{"compound": "monoclinic TaNa2F4", "space_group": "P21/c, no. 14", "method": "ML-HSE06", "Δn": 0.059}
{"compound": "orthorhombic Nb2BaO6", "space_group": "Pbam, no. 55", "method": "ML-r²SCAN", "position of the strongest infrared absorption band [cm⁻¹]": 201}
{"compound": "cubic Co2Ta3Sc7Si4", "space_group": "Fd-3m, no. 227", "method": "ML-r²SCAN", "logarithmic volume derivative of the magnetic moment": 5.08}
{"compound": "P63/mmc Ti2GaC(0001) on Fm-3m TiN(100)", "method": "ML-r2SCAN+rVV10", "work function difference (Ti2GaC minus TiN) [eV]": 1.95}
{"compound": "NiAl6Fe2", "space_group": "P-62m", "method": "ML-r²SCAN", "unscreened plasma energy of the conduction electrons [eV]": 3.01}
{"compound": "rhombohedral MnIr2Y4", "space_group": "R-3m, no. 166", "method": "ML-r²SCAN", "N(EF) [per eV per atom]": 0.560}
{"compound": "cubic GaBiAu", "space_group": "P213, no. 198", "method": "ML-r²SCAN", "volume [Å³ per atom]": 23.7}
{"compound": "orthorhombic CaBaGeO4", "space_group": "Pnma, no. 62", "method": "ML-r2SCAN+rVV10", "cohesion energy [eV per atom]": 5.64}